Within ML-r2SCAN, AcOsH5 (Cmcm) is found to have a predicted band gap of 1.8 eV.
Within ML-r2SCAN, MoAl2N4 (I-42d, No. 122) is found to have an energy of formation of -0.9 eV per atom.
MgCs2S2 (Ibam, No. 72) was studied in ML-r2SCAN+rVV10 and HSE06, where its static permittivity equals 8.
Within ML-r2SCAN+rVV10 with HSE06 band edges, BaCl2(001) on top of CdTe(110) is found to have a valence offset (film less substrate) of -2.4 eV.
Within ML-r2SCAN, the dilute limit of Co doping in yttrium (I4/mmm, No. 139) is found to have a heat of solution from its element of 0.7 eV.
Within ML-r2SCAN+rVV10, non-crystalline Zr-Li-Al-O (cation ratio Zr:Li:Al = 48:37:15) (remark: a learned potential made the glass) is found to have a density of 4.3 g/cm³.
Within ML-PBEsol + SOC, Al2In3Sr (P6/mmm, No. 191) is found to have a resistivity at 300 K of 22 μΩ cm.
Au substituting for In in In2SrSe4 (Fddd, No. 70) was studied in ML-HSE06 (remark: further charges may be stable), where its transition level above valence band (0/-1) equals 1.2 eV.
Within ML-r2SCAN, AuPt/a-ZrO2, with 2 interfacial O atoms per nm² (remark: a learned potential made the glass; this method failed a lab check) is found to have an effective work function of 5.6 eV.
Al substituting for Ge in Ca2Ge7O16 (P-4b2, No. 117) was studied in ML-HSE06 (remark: further charges may be stable), where its transition level above valence band (0/-1) equals 1.1 eV.
Within ML-G0W0 with spin-orbit coupling, Sr5La5Sb5Te3S2 (C2/c) is found to have a predicted band gap of 0.9 eV.
Within ML-r2SCAN, Cu7La3P4 (C2/m, No. 12) is found to have an energy of formation of -0.7 eV per atom.
Within ML-r2SCAN+rVV10, the Gd2H2Br3Cl(0001) surface (P3m1, No. 156) is found to have a surface energy of 0.1 J/m².
Within ML-r2SCAN+rVV10, bilayer TiTe(OH)2 (space group 62) (remark: this method failed a lab check) is found to have a work of separation of 0.48 J/m².
Within ML-r2SCAN and r2SCAN+rVV10, AlBiRa2Se5 (Cmc21, No. 36) is found to have a static permittivity of 20.
Within ML-r2SCAN+rVV10, Ir2Zn3FeAg2S8 (P1, No. 1) is found to have a mean lattice thermal conductivity with one isotope of each element at 300 K by the Boltzmann equation in r2SCAN of 3.0 W/(m K).
Within ML-r2SCAN+rVV10, Mo(110) on BN(110) (zinc blende structure) (remark: this method failed a lab check) is found to have a work of separation of 2.8 J/m².
Within ML-r2SCAN+rVV10, amorphous Cu49Si36Sn15 oxide (remark: a learned potential made the glass) is found to have a Young's modulus of 75 GPa.
the InAs1−xSbx (x = 0.125)/AlxGa1−xSb (x = 0.375) heterojunction, pseudomorphic on InP(001) was studied in ML-HSE06 + SOC (remark: this method failed a lab check), where its electron barrier from the first layer into the second equals 1.1 eV.
rubidium tetrabromozincate (Pmn21, No. 31) was studied in ML-r2SCAN and r2SCAN+rVV10, where its static permittivity equals 5.9.
a-SiO2/(P,Nd)O_x/a-HfO2 (P:Nd = 75:25 in the interlayer) was studied in ML-r2SCAN (remark: a learned potential made the glass; this method failed a lab check; the HfO2 is largely crystalline), where its threshold shift equals -0.49 V.
non-crystalline La-Hf-Si-Zr-O (cation ratio La:Hf:Si:Zr = 30:28:24:18) was studied in ML-r2SCAN+rVV10 (remark: a learned potential made the glass), where its Young's modulus equals 100 GPa.
Within ML-r2SCAN, LuSrNaBaO6 (P21/c, No. 14) is found to have a mean electron mass of 1.1 electron masses.
LaYO3(001) on top of CsICl2(01-12) was studied in ML-r2SCAN+rVV10 with HSE06 band edges, where its valence offset (film less substrate) equals 0.3 eV.